formula  space group  case  method  ΔE<sub>ads</sub>(COOH) at the RPBE level [eV]
LiLa2US6  P21/c  (100) face  ML-RPBE  -0.1